## tellurium tungsten boron oxide glass (W/(Te+W+B) = 0.29, B/(Te+W+B) = 0.04)
ML-r²SCAN with HSE06's shift results
remark: a learned potential made the glass; this method failed a lab check
predicted optical band gap (Tauc): 3.56 eV

## amorphous La57Te43 oxynitride with 50% N
ML-r²SCAN with HSE06's shift results
remark: a learned potential made the glass; this method failed a lab check
predicted optical band gap (Tauc): 2.62 eV